# A fitted model's guesses for materials that may not exist

According to ML-r²SCAN, Y2Te3 (Fddd) has an ε∞ (r2SCAN) of 8.1.
According to ML-DD-RSH-CAM, a V_P center in ZnSiAsP (I2_12_12_1) (remark: further charges may be stable) has a trap level Et − Ev (0/-) of 0.94 eV.
According to ML-r2SCAN+rVV10, amorphous Si0.64Al0.36O1.585N0.157 (remark: a learned potential made the glass) has an elastic modulus (E) of 98 GPa.
At the ML-HSE06 + SOC level, the junction between Ga0.875In0.125As and In0.125Ga0.875As0.875P0.125, coherently strained to (110)-oriented In0.297Ga0.703As (remark: this method failed a lab check) shows a valence band offset of the first layer with respect to the second layer of 0.03 eV.
According to ML-r²SCAN, Ba3Y4ZnMoO13 (P2/m) (at T = 300 K) has an isotopically pure lattice thermal conductivity of 1.91 W m-1 K-1.
According to ML-r2SCAN+rVV10, amorphous LaO1.265N0.156 (remark: a learned potential made the glass) has a dens. of 6.13 g/cm3.
At the ML-r²SCAN level, amorphous S82La11Y7 oxynitride with 25% N (remark: a learned potential made the glass) shows a predicted bandgap with tail states of 3.14 eV.
According to ML-r²SCAN, amorphous 75Ta2O5·18Nb2O5·7Y2O3 (remark: a learned potential made the glass) has a low-frequency dielectric constant of 19.7.